# Approximate values from a learned model for materials that may not exist

* BaPbS4 [C2]: ML-r2SCAN+rVV10 and r2SCAN hole Frohlich coupling 2.4
* tetragonal Ag5(PO4)Se [P4/nmm]: ML-r2SCAN hole Frohlich coupling 1.9
* MgPtSeO6 [P-31c]: ML-r2SCAN hole Frohlich coupling 3
* rhombohedral Zn2Hf7O16 [R-3]: ML-r2SCAN hole Frohlich coupling 5
* cubic LiZnAs (lithium zinc arsenide) [F-43m]: ML-r2SCAN hole Frohlich coupling 0.4
* orthorhombic Cs2Al2Si3O10 [Fdd2]: ML-r2SCAN hole Frohlich coupling 16
* monoclinic YBiSe3 [P21/m]: ML-r2SCAN+rVV10 and r2SCAN hole Frohlich coupling 1.7
* rhombohedral ScCl3 (scandium(III) chloride) [R-3]: ML-r2SCAN+rVV10 and r2SCAN hole Frohlich coupling 4
* monoclinic La2Mg9Se8S5 [Cc]: ML-r2SCAN+rVV10 and r2SCAN hole Frohlich coupling 3.0
* cubic NaCa2IO6 [Fm-3m]: ML-r2SCAN hole Frohlich coupling 7
* orthorhombic Tl2HgF4 [Ama2]: ML-r2SCAN hole Frohlich coupling 7
* cubic Ag3TaTe4 [P-43m]: ML-r2SCAN+rVV10 and r2SCAN hole Frohlich coupling 0.20
* orthorhombic ordered CaHgTe1.2S0.8 [Pna21]: ML-r2SCAN hole Frohlich coupling 1.6
* Ba2SrSO6 [Fm-3m]: ML-r2SCAN hole Frohlich coupling 6
* monoclinic CrO3 (chromium(VI) oxide) [P21/c]: ML-r2SCAN+rVV10 and r2SCAN hole Frohlich coupling 5
* cubic CaZn3Te4 [P-43m]: ML-r2SCAN+rVV10 and r2SCAN hole Frohlich coupling 1.0
* rhombohedral Rb4K2CdP2Te [R-3m]: ML-r2SCAN+rVV10 and r2SCAN hole Frohlich coupling 6
* monoclinic Mg2BeTe3 [Cc]: ML-r2SCAN+rVV10 and r2SCAN hole Frohlich coupling 0.8
* orthorhombic SrSO4 (strontium sulfate) [Pnma]: ML-r2SCAN hole Frohlich coupling 12
* monoclinic Sr3HfZn3O8 [C2]: ML-r2SCAN hole Frohlich coupling 5
* Tb3Ge3P3N4 [Fm-3m]: ML-r2SCAN hole Frohlich coupling 0.8
* Mg3B2Te2S4 [P-1]: ML-r2SCAN+rVV10 and r2SCAN hole Frohlich coupling 1.6
* trigonal BaMg2As2 [P-3m1]: ML-r2SCAN+rVV10 and r2SCAN hole Frohlich coupling 1.0
* cubic MgF2 (magnesium fluoride) [Fm-3m]: ML-r2SCAN hole Frohlich coupling 10
* monoclinic Sr2Ca3UAl8O20 [P21/m]: ML-r2SCAN hole Frohlich coupling 8
* BaCa4Te5 [I4/mmm]: ML-r2SCAN+rVV10 and r2SCAN hole Frohlich coupling 1.5
* monoclinic Cs4O3 [P21/m]: ML-r2SCAN+rVV10 and r2SCAN hole Frohlich coupling 8
* monoclinic Sr2MgNi8MoO15 [C2/m]: ML-r2SCAN hole Frohlich coupling 3.0
* trigonal MgZrN2 [P3m1]: ML-r2SCAN hole Frohlich coupling 1.4
* monoclinic Ba3Al2P4 [C2/c]: ML-r2SCAN hole Frohlich coupling 1.4
* Ag5(BrO4)W [P4/nmm]: ML-r2SCAN hole Frohlich coupling 2.4
* orthorhombic NaSrVO4 [Cmcm]: ML-r2SCAN hole Frohlich coupling 8